Output of a DFT surrogate for real and hypothetical materials (not calculations):

* CaPdP2O7 in Imma, Sb on O's site, in the growth that favours it most: ML-r2SCAN with HSE06 band edges (remark: further charges may be stable) defect formation energy E^f for a mid-gap Fermi level 5.88 eV
* trigonal GeSiO4 in P3_121, Ir substitutional on Ge (Ir_Ge), defect formation energy minimized over growth conditions: ML-r2SCAN with HSE06 band edges (remark: further charges may be stable) defect formation energy E^f for a mid-gap Fermi level 2.56 eV
* orthorhombic ScIrSe3 in Immm, Se-on-Ir antisite defect (Se_Ir), defect formation energy minimized over growth conditions: ML-r2SCAN with HSE06 band edges (remark: further charges may be stable) defect formation energy E^f for a mid-gap Fermi level 1.64 eV
* CoAs2 in P21/c, S on As's site, in the growth that favours it most: ML-r2SCAN with HSE06 band edges (remark: further charges may be stable) defect formation energy E^f for a mid-gap Fermi level 0.22 eV
* orthorhombic hafnium titanate in P2_12_12, interstitial Zn (Zn_i): an ML model of the study of a defect (r2SCAN, against HSE06's band edges, with one trapped carrier's self-interaction removed) (remark: further charges may be stable) mid-gap defect formation energy in the most favourable chemical-potential limit -1.08 eV
* rhombohedral KLaTe2 in R-3m, I substitutional on Te (I_Te), defect formation energy minimized over growth conditions: ML-r2SCAN+rVV10 with HSE06 band edges (remark: further charges may be stable) defect formation energy E^f for a mid-gap Fermi level -0.30 eV
* Ca2NF in Fd-3m, Li on Ca's site, in the growth that favours it most: ML-r2SCAN with HSE06 band edges (remark: further charges may be stable) defect formation energy E^f for a mid-gap Fermi level 0.73 eV
* rhombohedral Ba2Mg(BO3)2 in R-3m, In substitutional on Mg (In_Mg), defect formation energy minimized over growth conditions: ML-r2SCAN with HSE06 band edges (remark: further charges may be stable) defect formation energy E^f for a mid-gap Fermi level 0.50 eV